# Machine-learning estimates for materials that may not exist (not simulated directly)

a-AlCaPOx (Al:Ca:P = 52:31:17) by ML-r2SCAN with HSE06's shift (remark: a learned potential made the glass; this method failed a lab check) -> estimated Tauc-plot optical bandgap 6.1 eV
a-Si-Sr-O-N (cation ratio Si:Sr = 88:12, N/(N+O) = 0.2) by ML-r2SCAN with HSE06's shift (remark: a learned potential made the glass; this method failed a lab check) -> estimated Tauc-plot optical bandgap 5.7 eV
a-Ti–Sb–Se (14 at.% Ti, 42 at.% Sb and 44 at.% Se) by ML-r2SCAN with HSE06's shift (remark: a learned potential made the glass; this method failed a lab check) -> estimated Tauc-plot optical bandgap 1.0 eV
a-Ge–Te–Se (42 at.% Ge, 34 at.% Te and 24 at.% Se) by ML-r2SCAN with HSE06's shift (remark: a learned potential made the glass; this method failed a lab check) -> estimated Tauc-plot optical bandgap 0.6 eV
a-Si–Se–S (10 at.% Si, 47 at.% Se and 43 at.% S) by ML-r2SCAN with HSE06's shift (remark: a learned potential made the glass; this method failed a lab check) -> estimated Tauc-plot optical bandgap 1.8 eV
a-Al-Si-O-N (cation ratio Al:Si = 62:38, N/(N+O) = 0.58) by ML-r2SCAN with HSE06's shift (remark: a learned potential made the glass; this method failed a lab check) -> estimated Tauc-plot optical bandgap 4.7 eV
a-Ge–As–Te–S (19 at.% Ge, 55 at.% As, 10 at.% Te and 16 at.% S) by ML-r2SCAN with HSE06's shift (remark: a learned potential made the glass; this method failed a lab check) -> estimated Tauc-plot optical bandgap 0.8 eV
a-Ge–As–Te (19 at.% Ge, 19 at.% As and 62 at.% Te) by ML-r2SCAN with HSE06's shift (remark: a learned potential made the glass; this method failed a lab check) -> estimated Tauc-plot optical bandgap 0.6 eV
a-Ga-Mg-O-N (cation ratio Ga:Mg = 67:33, N/(N+O) = 0.17) by ML-r2SCAN with HSE06's shift (remark: a learned potential made the glass; this method failed a lab check) -> estimated Tauc-plot optical bandgap 3.1 eV
amorphous Hf78Te14Al8 oxide by ML-r2SCAN with HSE06's shift (remark: a learned potential made the glass; this method failed a lab check) -> estimated Tauc-plot optical bandgap 4.4 eV
a-GaTaTiOx (Ga:Ta:Ti = 40:34:26) by ML-r2SCAN with HSE06's shift (remark: a learned potential made the glass; this method failed a lab check) -> estimated Tauc-plot optical bandgap 4.4 eV
a-Ge–Te–Se (26 at.% Ge, 41 at.% Te and 33 at.% Se) by ML-r2SCAN with HSE06's shift (remark: a learned potential made the glass; this method failed a lab check) -> estimated Tauc-plot optical bandgap 0.9 eV